1. La0.5Y0.5Al0.25Sc0.75O3/SrSnO3 heterostructure on a (001) SrSnO3 substrate: an ML model of a dielectric-dependent hybrid + SOC (remark: this method failed a lab check) conduction band discontinuity ΔEc (positive if higher in the second layer) -2.65 eV